Machine-learning estimates for known or invented materials (not simulated directly).

Crystal, Space group, Functional, Remark, Result
C26H42Si2, "P-1, #2", ML-r2SCAN+rVV10, -, predicted bandgap energy 3.19 eV
NaSr15Ti8Nb8O48, F-43m, ML-r2SCAN+U, -, bulk modulus 179 GPa
SrSi deposited on diamond (110), -, ML-r2SCAN, -, energy per unit interface area 3.95 J m-2
"TaSn2 deposited on Si (110), with segregated Te", -, ML-r2SCAN, -, energy per unit interface area 0.93 J m-2
Li4Ge8B3AlO16, "P-4m2, #115", ML-r2SCAN+U, -, formation energy -1.98 eV/atom
TiAlN2 (001) [rock salt (100)]/NaBiO3 (0001) interface, -, ML-r2SCAN+rVV10, this method failed a lab check, work of separation W_sep 4.37 J m-2
(10-11) SnLiSr2BS5 surface, "R3, #146", ML-r2SCAN+rVV10, -, surface energy σ 0.50 J m-2
Nb22.6Ga5.4Ta2.1O69.9 glass, -, ML-r2SCAN with HSE06's shift, a learned potential made the glass; this method failed a lab check, predicted band gap energy by the Tauc method 4.25 eV
(20-21) TaIn2Se6 surface, "P-31m, #162", ML-r2SCAN+D4, -, vacuum work function 5.79 eV
amorphous C79Sn21 at 2.717 g/cm³, -, ML-r2SCAN+rVV10, a learned potential made the glass, ΔE_form 0.51 eV/atom
Bi5Sn2EuBa3, "I41/amd, #141", ML-r2SCAN+rVV10, -, ħω_p 2.08 eV
CrKO4, "Pnma, #62", ML-r2SCAN+U, -, formation energy -1.69 eV/atom